# Values estimated by a neural network for real and hypothetical materials

## RhInSb [F-43m]
ML-r²SCAN+rVV10 results
bulk modulus B: 119 GPa

## TaMn2Pt8 [C2/m]
ML-r2SCAN results
intraband plasma frequency: 2.5 eV

## SiSeS [Cmmm], substitutional aluminum on the silicon site (Al_{Si})
ML-r²SCAN+rVV10 with HSE06 band edges results
remark: further charges may be stable
charge-state transition level (0/−) referenced to the VBM: 1.0 eV

## (201) Ti3B2 surface [P4/mbm]
an ML model of the study of adsorption in HSE06+D4 (starting from r²SCAN's structures) results
ΔE_ads(NH3) at the HSE06-D4 level: -1.6 eV

## Ba3Sm2O6 [R-3c]
ML-r2SCAN results
hole effective mass m_p*: 2.3 m_0

## amorphous In37Ge19Zn20Te24
ML-r²SCAN+rVV10 results
remark: a learned potential made the glass
density: 6.1 g cm⁻³

## Sr3As4 (010)/hexagonal GaN (10-10) interface, coincidence cell 2
ML-r²SCAN+rVV10 results
remark: this method failed a lab check
ideal work of separation: 1.1 J m⁻²

## AgIn2Se2 [P-421m], (100) surface
ML-r2SCAN results
workfunction: 4.5 eV

## arsenopyrite-type FeAsTe, arsenic self-interstitial (As_{i})
ML-HSE06 results
remark: further charges may be stable
charge-state transition level (+/0) referenced to the VBM: 0.7 eV

## CaAg2ZnCl8 [P-1]
ML-HSE06 results
clamped-ion dielectric permittivity ε(∞): 4.1

## Si33.81Ca4.27B0.78O37.29N23.84 glass
ML-r²SCAN+rVV10 results
remark: a learned potential made the glass
density: 2.7 g cm⁻³

## LaAl0.25Sc0.75O3/Sr0.5Ca0.5Zr0.5Hf0.5O3 heterojunction on CaZr0.5Ge0.5O3(001)
an ML model of a dielectric-dependent hybrid+SOC results
remark: this method failed a lab check
valence band offset E_v(LaAl0.25Sc0.75O3) − E_v(Sr0.5Ca0.5Zr0.5Hf0.5O3): 0.6 eV

## (10-11) Nd4TeSe2 surface [R-3m]
ML-r²SCAN+D4 results
workfunction: 2.9 eV

## Al19.8Si14.8Sr4.3O56.2N4.9 glass
an ML model of a learned potential results
density: 2.9 g cm⁻³

## amorphous Al52Si43Ta5 oxide
ML-r2SCAN results
remark: a learned potential made the glass
energy of formation: -3.0 eV atom⁻¹

## MgGeSe2 [P21/c]
ML-r²SCAN+rVV10 results
κ_L (avg., isotopically pure, 300 K, r2SCAN-BTE): 4 W/mK